Compound; Space group; Case; Functional; Remark; Result
ScZr3C3Sb; P63mc; (11-20) surface; ML-r2SCAN; -; surface energy 1.79 J/m²
LaS/InP(110) stack; -; -; ML-r2SCAN with HSE06 band edges; this method failed a lab check; electron barrier 0.30 eV
non-crystalline (HfO2)0.806(Sc2O3)0.075(SiO2)0.118; -; -; ML-r2SCAN with HSE06's shift; "a learned potential made the glass; this method failed a lab check"; predicted Tauc gap 5.58 eV
C11H14N4O7; No. 2; -; ML-r2SCAN+rVV10; -; electron effective mass 9.6 electron masses
O5 Pr12 S10 Se3; No. 71; -; ML-HSE06; 4f levels left out; predicted band gap 2.18 eV
Cu2 Sr1 Te2; No. 164; temperature: 300; ML-r2SCAN+rVV10; -; mean lattice thermal conductivity with one isotope of each element at 300 K by the Boltzmann equation in r2SCAN 1.80 W/(m K)
Ni on Si(001), with segregated In; -; -; ML-r2SCAN with HSE06 band edges; this method failed a lab check; electron barrier 0.55 eV
Ge11 O24 Pt1; No. 5; -; ML-r2SCAN; -; hole mass 8.5 m_e